formula & theory & remark & static dielectric constant ε0 \\
\hline
glassy (Ta2O5)0.626(SiO2)0.211(ZnO)0.163 & ML-r2SCAN meta-GGA & a learned potential made the glass & 15.7 \\